Datasheet — Mg0.4Ca1.6Ge
ML-estimated refractive index ........ 3.72